Estimated by a model fitted to DFT

We ran estimated r2SCAN+rVV10 on Ti(10$\bar{1}$1) on top of rhombohedral Ga$_{2}$O$_{3}$(10$\bar{1}$1) (remark: this method failed a lab check: work of separation) and found that its work of interfacial separation is 4.17 J m⁻².
When hexagonal Co(10$\bar{1}$1) on top of MgTa$_{2}$O$_{6}$(100) is calculated with estimated r2SCAN+rVV10 (remark: this method failed a lab check: work of separation), the work of interfacial separation is 1.28 J m⁻².
We ran estimated r2SCAN+rVV10 on Si$_{2}$N$_{2}$O(100) on top of Ba$_{3}$V$_{2}$O$_{8}$(0001) and found that its work of interfacial separation is 0.79 J m⁻².
When R32 Ni3Se2(10-11) on I4/mcm W5Si3(100) is calculated with estimated r2SCAN+rVV10, the work of interfacial separation is 1.94 J m⁻².
When PrCd(100) on top of Ho$_{2}$O$_{2}$Se(01$\bar{1}$1) is calculated with estimated r2SCAN+rVV10 (remark: this method failed a lab check: work of separation), the work of interfacial separation is 1.83 J m⁻².
We ran estimated r2SCAN+rVV10 on R-3c Ga2O3(0001) on R-3m Ba3As2O8(0001) and found that its work of interfacial separation is 1.32 J m⁻².
When P63/mmc Cr2AlC(0001) on Pnma Cr3C(010) is calculated with estimated r2SCAN+rVV10, the work of interfacial separation is 6.03 J m⁻².
We ran estimated r2SCAN+rVV10 on CuAl$_{2}$(101) on top of BaTe$_{3}$(100) (remark: this method failed a lab check: work of separation) and found that its work of interfacial separation is 1.25 J m⁻².
When TiW(111) [bcc (111)] on top of YCu$_{5}$(0001) is calculated with estimated r2SCAN+rVV10, the work of interfacial separation is 3.57 J m⁻².
We ran estimated r2SCAN+rVV10 on VB(010) on top of ZrB$_{2}$(10$\bar{1}$1) and found that its work of interfacial separation is 4.88 J m⁻².
We ran estimated r2SCAN+rVV10 on Mo$_{3}$Ga(110) on top of RhTe(10$\bar{1}$0) and found that its work of interfacial separation is 3.08 J m⁻².
We ran estimated r2SCAN+rVV10 on Mg(10$\bar{1}$0) on top of InSe(0001) [P6$_{3}$/mmc] (remark: this method failed a lab check: work of separation) and found that its work of interfacial separation is 0.39 J m⁻².
We ran estimated r2SCAN+rVV10 on PtAl(100) on top of Ta$_{5}$Si$_{3}$(110) and found that its work of interfacial separation is 3.61 J m⁻².
We ran estimated r2SCAN+rVV10 on ZrGe$_{2}$(010) on top of MgAg(100) and found that its work of interfacial separation is 2.14 J m⁻².
When YMg(110) on top of HfRu(100) is calculated with estimated r2SCAN+rVV10, the work of interfacial separation is 4.52 J m⁻².
When ZrGe$_{2}$(010) on top of MoB$_{2}$(10$\bar{1}$4) is calculated with estimated r2SCAN+rVV10, the work of interfacial separation is 2.9 J m⁻².
When Ag$_{2}$F(10$\bar{1}$0) on top of PbO(100) is calculated with estimated r2SCAN+rVV10 (remark: this method failed a lab check: work of separation), the work of interfacial separation is 0.7 J m⁻².
We ran estimated r2SCAN+rVV10 on LiGa(111) on top of SnO(001) (remark: this method failed a lab check: work of separation) and found that its work of interfacial separation is 0.39 J m⁻².
When Pm-3m HoMg(110) on Fm-3m RbF(100) is calculated with estimated r2SCAN+rVV10 (remark: this method failed a lab check: work of separation), the work of interfacial separation is 0.48 J m⁻².
We ran estimated r2SCAN+rVV10 on NiSb$_{2}$(110) on top of Cu(110) and found that its work of interfacial separation is 2.54 J m⁻².
We ran estimated r2SCAN+rVV10 on Ba$_{2}$OTe(001) on top of Sr$_{4}$As$_{2}$O(001) and found that its work of interfacial separation is 0.82 J m⁻².
We ran estimated r2SCAN+rVV10 on TiO(201) on top of SmRh(100) and found that its work of interfacial separation is 3.49 J m⁻².
We ran estimated r2SCAN+rVV10 on TbHg(110) on top of TiAl$_{3}$(112) and found that its work of interfacial separation is 2.4 J m⁻².
When Ir$_{2}$P(110) on top of PtSi(101) is calculated with estimated r2SCAN+rVV10, the work of interfacial separation is 3.47 J m⁻².
When P-3m1 La2O3(0001) on P3121 BeF2(10-10) is calculated with estimated r2SCAN+rVV10, the work of interfacial separation is 1.51 J m⁻².
We ran estimated r2SCAN+rVV10 on Pm-3n Mo3Si(111) on P63mc InN(0001)A (remark: this method failed a lab check: work of separation) and found that its work of interfacial separation is 4.05 J m⁻².
We ran estimated r2SCAN+rVV10 on Bi$_{2}$O$_{2}$Se(103) on top of Rb$_{2}$Se(110) and found that its work of interfacial separation is 0.56 J m⁻².
When the KMgF$_{3}$(110) (cubic perovskite structure)/NiAl(110) interface is calculated with estimated r2SCAN+rVV10 (remark: this method failed a lab check: a work of adhesion's change between two substrates), the work of separation (WoS) is 0.55 J m⁻².
We ran estimated r2SCAN+rVV10 on Dy(0001) on top of ZrMo$_{2}$(111) and found that its work of interfacial separation is 3.76 J m⁻².
When Os(10$\bar{1}$0) on top of ZnSiN$_{2}$(010) is calculated with estimated r2SCAN+rVV10 (remark: this method failed a lab check: work of separation), the work of interfacial separation is 2.52 J m⁻².
We ran estimated r2SCAN+rVV10 on Pm-3m FeNi3(110) on I-42d AgAlTe2(110) (remark: this method failed a lab check: work of separation) and found that its work of interfacial separation is 2.15 J m⁻².
We ran estimated r2SCAN+rVV10 on hexagonal YSi$_{2}$(11$\bar{2}$0) on top of Pd$_{2}$Ge(10$\bar{1}$0) and found that its work of interfacial separation is 2.32 J m⁻².